Surrogate-model predictions

According to estimated r2SCAN+rVV10, LaRh2(110) on ZnGeP2(110) (remark: this method failed a lab check: work of separation) has a W_sep of 2.83 J/m^2.